ML-r2SCAN meta-GGA gives Mg14ScBeGaS18 in Cmc2_1, No. 36 a highest lattice vibrational frequency of 496 cm^-1. ML-r2SCAN+U gives MnY(LaO3)2 in P-1, No. 2 a highest lattice vibrational frequency of 670 cm^-1.